Estimates for ideal, clean interfaces

ML-r2SCAN+rVV10 run on Fm-3m ScSe(100) on Fm-3m SnF3(100) (remark: this method failed a lab check: work of separation) finished: work of separation = 0.9 J/m²
ML-r2SCAN+rVV10 run on ZrRu (100) [Pm-3m] on a SnO2 (100) [P42/mnm] substrate (remark: this method failed a lab check: work of separation) finished: work of separation = 4.8 J/m²
ML-r2SCAN+rVV10 run on ZnSe (110) [F-43m] on a XeF4 (10-2) [P21/c] substrate finished: work of separation = 0.7 J/m²
ML-r2SCAN+rVV10 run on Ca (001)/thortveitite-structured Y2Si2O7 (111) stack (remark: this method failed a lab check: a work of adhesion's change between two substrates) finished: work of separation = 1.2 J/m²
ML-r2SCAN+rVV10 run on P63/mmc Ti3Al(0001) on P-3m1 Ni2In3(0001) finished: work of separation = 2.7 J/m²
ML-r2SCAN+rVV10 run on TaS2 (0001) [P63/mmc] on a PbSe (111) [Fm-3m] substrate (remark: this method failed a lab check: work of separation) finished: work of separation = 0.5 J/m²
ML-r2SCAN+rVV10 run on NdGa2 (10-12) [P6/mmm] on a TaB2 (10-11) [P6/mmm] substrate finished: work of separation = 2.3 J/m²
ML-r2SCAN+rVV10 run on Nd2O3 (01-11) [P-3m1] on an YCuS2 (001) [Pnma] substrate finished: work of separation = 0.9 J/m²
ML-r2SCAN+rVV10 run on VP (10-10) [P63/mmc] on a CuAl (10-1) [C2/m] substrate finished: work of separation = 2.2 J/m²
ML-r2SCAN+rVV10 run on Fddd SrN6(001) on P-3m1 MgI2(0001) finished: work of separation = 0.1 J/m²
ML-r2SCAN+rVV10 run on MoP (10-11) [P-6m2] on a NaCl (100) [Fm-3m] substrate (remark: this method failed a lab check: work of separation) finished: work of separation = 0.4 J/m²
ML-r2SCAN+rVV10 run on La (001)/C (0001) (graphite type) stack (remark: this method failed its lab check) finished: work of separation = 0.9 J/m²
ML-r2SCAN+rVV10 run on LaS (100) [Fm-3m] on a BaTiO3 (010) [Amm2] substrate (remark: this method failed a lab check: work of separation) finished: work of separation = 1.4 J/m²
ML-r2SCAN+rVV10 run on SrTl (110) [Pm-3m] on a PtSn (10-10) [P63/mmc] substrate finished: work of separation = 1.9 J/m²
ML-r2SCAN+rVV10 run on WSi2 (110) [I4/mmm] on a Na2O (111) [Fm-3m] substrate (remark: this method failed a lab check: work of separation) finished: work of separation = 0.6 J/m²
ML-r2SCAN+rVV10 run on CoAl (110) [Pm-3m] on a LaAsTe (001) [Pnma] substrate (remark: this method failed a lab check: work of separation) finished: work of separation = 1.6 J/m²